Predictions of a model fitted to DFT for materials that may not exist (not simulated directly):

formula; functional; remark; valence band discontinuity ΔEv (positive if higher in TiS₃) [eV]
P21/m TiS3(001) on R-3m RbHoSe2(11-20), fit 4; ML-r2SCAN+rVV10 with HSE06 band edges; 4f levels left out; -0.63